{"formula": "CdAl2Se4", "sg": "I-4", "xc": "ML-r2SCAN+rVV10", "electron mass (in the ab plane) [m_e]": 0.199}
{"formula": "tetragonal Br5Sn2U", "sg": "I4/mcm", "xc": "ML-r2SCAN+rVV10", "electron mass (in the ab plane) [m_e]": 0.45}
{"formula": "Rb3TbSi2O7", "sg": "P63/mcm", "xc": "ML-DFT-r2SCAN", "electron mass (in the ab plane) [m_e]": 0.55}
{"formula": "tetragonal Ba26NO26Tm", "sg": "I4mm", "xc": "ML-r2SCAN+U", "electron mass (in the ab plane) [m_e]": 0.59}
{"formula": "rhombohedral AcBr2H", "sg": "R3m", "xc": "ML-r2SCAN+rVV10", "electron mass (in the ab plane) [m_e]": 0.61}
{"formula": "hexagonal Ba4LaP2Rb3Sb3", "sg": "P-62m", "xc": "ML-r2SCAN+rVV10", "electron mass (in the ab plane) [m_e]": 1.81}
{"formula": "tetragonal AuSb5Sr8", "sg": "I-4", "xc": "ML-r2SCAN+rVV10", "electron mass (in the ab plane) [m_e]": 3.5}
{"formula": "tetragonal AlCd4PTe4", "sg": "I-4", "xc": "ML-DFT-r2SCAN", "electron mass (in the ab plane) [m_e]": 0.119}
{"formula": "trigonal BaI6Mg2", "sg": "P-31m", "xc": "ML-r2SCAN+U+rVV10", "electron mass (in the ab plane) [m_e]": 0.62}
{"formula": "tetragonal Cu3NO6YZn3", "sg": "P-4n2", "xc": "ML-DFT-r2SCAN", "electron mass (in the ab plane) [m_e]": 0.86}
{"formula": "trigonal Cl6NaNpTl", "sg": "P-31c", "xc": "ML-r2SCAN+U+rVV10", "electron mass (in the ab plane) [m_e]": 28.3}
{"formula": "Ba4Nb2TeO12", "sg": "R3m", "xc": "ML-DFT-r2SCAN", "electron mass (in the ab plane) [m_e]": 1.38}
{"formula": "MgZn3Ni2Ge6As12", "sg": "I-4", "xc": "ML-DFT-r2SCAN", "electron mass (in the ab plane) [m_e]": 0.36}
{"formula": "hexagonal Al2Cs3H9", "sg": "P6_3/mmc", "xc": "ML-DFT-r2SCAN", "electron mass (in the ab plane) [m_e]": 0.69}
{"formula": "tetragonal BLiSe2", "sg": "I-42d", "xc": "ML-DFT-r2SCAN", "electron mass (in the ab plane) [m_e]": 0.42}
{"formula": "tetragonal Cu2LaO2S2Sc", "sg": "P4mm", "xc": "ML-DFT-r2SCAN", "electron mass (in the ab plane) [m_e]": 1.12}